To the reader: each result here is what a machine-learned model estimates the named functional would give, not a calculation or measurement. Some random noise has been added.

In ML-r2SCAN+rVV10, the work of separation after relaxation associated with Au(001) deposited over O at a dose of 4.9e14 cm^-2 on FeSi-type CoSi(110) (remark: this method has passed no lab check, and failed one on pairs that react) is about 1.27 J/m².
This section concerns Re(0001) on Si3N4(0001) (β-silicon nitride structure) with an amount of Si equivalent to 0.71 ML where the two meet (remark: not checked against measurements), whose impurity-modified work of separation in ML-r2SCAN is 2.75 J/m².
For a film of W(110) on S-ended 211 MAX-type Ti2SC(0001) with a sheet density of 4.5e14 B atoms per cm² at the interface (remark: not checked against measurements), we find the ML-r2SCAN relaxed work of separation (cost per unit area of detaching the film, with the impurity on the more favourable face) to be 1.31 J/m2.
Using ML-r2SCAN+rVV10, we find that the interfacial work of separation for the W(110)/rock salt-type HfC(001) boundary decorated with S at a coverage of 1 ML (remark: this method has passed no lab check, and failed one on pairs that react) is about 1.30 J/m2.
For the Ca(001)-on-WC-ended ζ-Fe2N-type W2C(110) interface carrying Al at 12.5 atoms per nm² (remark: not checked against measurements), the relaxed interfacial work of separation at the ML-r2SCAN level of theory is 1.8 J/m2.
At the ML-r2SCAN+rVV10 level, the relaxed film-substrate work of separation for the interface between Sb(0001) and LaOBr(001) (matlockite structure) containing S impurities at 5.8e14 cm⁻² (remark: this method failed a lab check: a work of adhesion's change between two substrates) is 0.4 J/m².
Note that the ML-r2SCAN+rVV10 relaxed adhesion energy (work per area to split the interface, minimized over which surface keeps the impurity) for a film of Al(111) on MgB-ended MgB2(10-14) (aluminium diboride structure) with P at 8.7 atoms per nm² at the interface (remark: this method has passed no lab check, and failed one on pairs that react) is 1.49 J/m².
System: an overlayer of Cr(110) on rock salt-type VC(001) with 0.58 ML of S at the buried interface (remark: this method has passed no lab check, and failed one on pairs that react); functional: ML-r2SCAN+rVV10; relaxed work of adhesion: 0.5 J/m2.
Here the relaxed film-substrate work of separation for BaO(001) (rock salt structure) coated with Co(0001), with a sheet density of 3.9e14 Zr atoms per cm² at the boundary (remark: this method failed a lab check: a work of adhesion's change between two substrates) is given by ML-r2SCAN+rVV10 as about 1.4 J/m².
For Re-ended rhenium diboride-type ReB2(0001) coated with RuAl(110), with Cr at an areal density of 11.8 nm^-2 at the boundary (remark: not checked against measurements), the relaxed interfacial work of separation at the ML-r2SCAN level of theory is 4.59 J/m².
In the ML-r2SCAN+rVV10 description of Pb(001) on Al-ended 211 MAX-type Ti2AlN(0001) with N at 1.43 monolayer coverage where the two meet (remark: this method has passed no lab check, and failed one on pairs that react), the relaxed work of adhesion is 0.8 J/m².
The entry for the Cu(001)/Ta3N5(110) (pseudobrookite structure) stack with 2/3 ML of S between the layers (remark: not checked against measurements) records the ML-r2SCAN relaxed separation energy per unit area as 0.1 J/m2.
For reference, the ML-r2SCAN+rVV10 relaxed separation work for the NiAl(110)/Y-ended aluminium diboride-type YB2(0001) stack with S at a dose of 1.1e15 cm^-2 between the layers (remark: this method has passed no lab check, and failed one on pairs that react) is 2.3 J/m².
Result for Ir(001) in contact with bixbyite-type Y2O3(110) across an interface containing Ti at 1.10 monolayer coverage (remark: this method failed a lab check: a work of adhesion's change between two substrates), ML-r2SCAN+rVV10 level, work of adhesion (energy per area to part the interface into relaxed surfaces, leaving the impurity where the energy is lower): 2.31 J/m².
In the ML-r2SCAN+rVV10 description of Ti(0001) on WC-ended ζ-Fe2N-type W2C(110) with B at a coverage of 0.36 ML where the two meet (remark: this method has passed no lab check, and failed one on pairs that react), the interfacial work of separation (both surfaces relaxed, impurity retained by the one that binds it more strongly) is 5.14 J/m².
For the Pd(111)/wurtzite-type BeO(10-10) stack with 8.5 atoms of Cl per square nanometre between the layers (remark: not checked against measurements), we find the ML-r2SCAN relaxed work of separation to be about 0.1 J/m2.
With ML-r2SCAN, the relaxed interfacial work of separation for the Mo(110)/Y2Si2O7(110) (thortveitite structure) stack with 5.0e14 H atoms per square centimetre between the layers (remark: not checked against measurements) is 0.6 J/m².
Question: For Sn(100) in contact with fluorite-type CoSi2(111) across an interface containing 1.00 ML of F (remark: not checked against measurements), what is the relaxed work of separation in ML-r2SCAN? Answer: 0.0 J/m2.
